Output of a DFT surrogate for known or invented materials (not simulated directly).

crystal, method, remark, εs
a-Ga0.23Te0.44Se0.33, ML-r2SCAN meta-GGA, a learned potential made the glass, 21.3
"a-SiBaAlOxNy (Si:Ba:Al = 66:21:13, O:N = 50:50)", ML-r2SCAN meta-GGA, a learned potential made the glass, 9.5
a-B0.47La0.29Si0.24O1.62, ML-r2SCAN meta-GGA, a learned potential made the glass, 9.7
"a-HfAlMgOxNy (Hf:Al:Mg = 82:10:8, O:N = 29:71)", ML-r2SCAN meta-GGA, a learned potential made the glass, 23.8
a-Y0.53Ge0.39Se0.08, ML-r2SCAN meta-GGA, a learned potential made the glass, 18.2
a-Te0.58La0.42O1.79, ML-r2SCAN meta-GGA, a learned potential made the glass, 17.8
"a-YZrOxNy (Y:Zr = 84:16, O:N = 94:6)", ML-r2SCAN meta-GGA, a learned potential made the glass, 19.9
amorphous Si20Ga7Te73, ML-r2SCAN meta-GGA, a learned potential made the glass, 14.9
a-Si0.88W0.12O2.12, ML-r2SCAN meta-GGA, a learned potential made the glass, 4.33
"a-WAlZrOxNy (W:Al:Zr = 63:24:13, O:N = 52:48)", ML-r2SCAN meta-GGA, a learned potential made the glass, 17.2
amorphous Al64As27In9 oxide, ML-r2SCAN meta-GGA, a learned potential made the glass, 9.3
"a-SiBaOxNy (Si:Ba = 79:21, O:N = 80:20)", ML-r2SCAN meta-GGA, a learned potential made the glass, 7.6
a-Ge0.06As0.48Se0.46, ML-r2SCAN meta-GGA, a learned potential made the glass, 11.3
a-Zr0.36Bi0.34B0.3O1.68, ML-r2SCAN meta-GGA, a learned potential made the glass, 19.4
amorphous Ge55B37N8 at 1.900 g/cm³, ML-r2SCAN meta-GGA, a learned potential made the glass, 18.4
a-Hf0.84Ta0.16O2.08, ML-r2SCAN meta-GGA, a learned potential made the glass, 19.4
a-Ta0.52Si0.26Y0.22O2.15, ML-r2SCAN meta-GGA, a learned potential made the glass, 13.4
"a-Si-N-C-H (25 at.% N, 23 at.% C and 22 at.% H, balance Si, density 2.658 g/cm³)", ML-r2SCAN meta-GGA, a learned potential made the glass, 8.1
a-Fe0.43S0.57 (density 2.986 g/cm³), ML-r2SCAN meta-GGA, a learned potential made the glass, 16.1
a-Ge0.19Te0.18Se0.63, ML-r2SCAN meta-GGA, a learned potential made the glass, 11.1
amorphous Fe61Ti23Ca16 oxide, ML-r2SCAN meta-GGA, a learned potential made the glass, 17.7
"a-SiAlOxNy (Si:Al = 55:45, O:N = 67:33)", ML-r2SCAN meta-GGA, a learned potential made the glass, 7.37
a-Nb0.74Ge0.18Ta0.08O2.41, ML-r2SCAN meta-GGA, a learned potential made the glass, 18.6
amorphous (Sc₂O₃)₀.₃₃₃(TiO₂)₀.₆₃₉(In₂O₃)₀.₀₂₇, ML-r2SCAN meta-GGA, a learned potential made the glass, 25.0